A fitted model's guesses for materials that may not exist (not simulated directly)

Formula & Theory & Result \\
\hline
Fm-3m Na2O(110) on Pnnm CaCl2(010) & ML-r2SCAN+rVV10 with HSE06 band edges & conduction-band edge of Na$_2$O above that of CaCl$_2$ -1.68 eV \\
P63/mmc LiO(10-12) on P63/mmc BN(0001) & ML-r2SCAN+rVV10 with HSE06 band edges & conduction-band edge of LiO above that of BN -0.82 eV \\
R-3m TlBiS2(0001) on F-43m InP(110) & ML-r2SCAN+rVV10 with HSE06 band edges & conduction-band edge of TlBiS$_2$ above that of InP -0.44 eV \\
R$\bar{3}$c IrF$_3$(01$\bar{1}$2)/R$\bar{3}$m KLuS$_2$(0001) stack & ML-r2SCAN+rVV10 with HSE06 band edges & conduction-band edge of IrF$_3$ above that of KLuS$_2$ -1.40 eV \\
Fm$\bar{3}$m BaF$_2$(111)/Fm$\bar{3}$m MgO(100) stack & ML-r2SCAN+rVV10 with HSE06 band edges & conduction-band edge of BaF$_2$ above that of MgO -1.25 eV \\
Fm-3m PbS(110) on Fd-3m CoAl2O4(110) & ML-r2SCAN+rVV10 with HSE06 band edges & conduction-band edge of PbS above that of CoAl$_2$O$_4$ -3.08 eV \\
I4$_1$/amd BaCu$_2$O$_2$(001)/Fd$\bar{3}$m ZnCr$_2$O$_4$(100) stack & ML-r2SCAN+rVV10 with HSE06 band edges & conduction-band edge of BaCu$_2$O$_2$ above that of ZnCr$_2$O$_4$ -0.61 eV \\
I4/mmm Bi$_2$O$_2$Se(103)/Fd$\bar{3}$m Lu$_2$Sn$_2$O$_7$(110) stack & ML-r2SCAN+rVV10 with HSE06 band edges & conduction-band edge of Bi$_2$O$_2$Se above that of Lu$_2$Sn$_2$O$_7$ -1.53 eV \\
Pm-3m KMgF3(100) on I-4 ZnIn2Te4(001), fit 2 & ML-r2SCAN+rVV10 with HSE06 band edges & conduction-band edge of KMgF$_3$ above that of ZnIn$_2$Te$_4$ 3.51 eV \\
P42/m La2Pd2O5(110) on F-43m InP(111)A, fit 3 & ML-r2SCAN+rVV10 with HSE06 band edges & conduction-band edge of La$_2$Pd$_2$O$_5$ above that of InP 0.36 eV \\
P$\bar{3}$m1 MgCl$_2$(0001)/Pnma YAlO$_3$(110) stack & ML-r2SCAN+rVV10 with HSE06 band edges & conduction-band edge of MgCl$_2$ above that of YAlO$_3$ -2.01 eV \\
Fm$\bar{3}$m LuN(100)/I4$_1$/a CaZnF$_4$(112) stack & ML-r2SCAN+rVV10 with HSE06 band edges & conduction-band edge of LuN above that of CaZnF$_4$ -1.21 eV \\